Values estimated by a neural network for real and hypothetical materials (not calculations).

Calculations on YPd2Se4 [I4/mmm, tetragonal] with ML-r2SCAN meta-GGA yield a sunlight absorbed by an opaque piece of 55.6 %. With ML-r2SCAN meta-GGA, we obtain for Sr2CuIn6 [P-3m1, trigonal] a sunlight absorbed by an opaque piece of 28.3 %. Calculations on SrCaPt4 [F-43m, cubic] with ML-r2SCAN meta-GGA yield a sunlight absorbed by an opaque piece of 38.3 %. Calculations on Y3AlN [Pm-3m, cubic] with ML-r2SCAN meta-GGA yield a sunlight absorbed by an opaque piece of 50.5 %.